Predictions of a model fitted to DFT for real and hypothetical materials (not calculations)

Calculations on Mg5ScGa2 in Pbam with ML-r²SCAN yield an interband part of Im ε(ω) at a photon energy of 1 eV of 49.
Calculations on KTlCo9S14 in R-3m with ML-r²SCAN yield a VB1–VB2 splitting of 0.02 eV.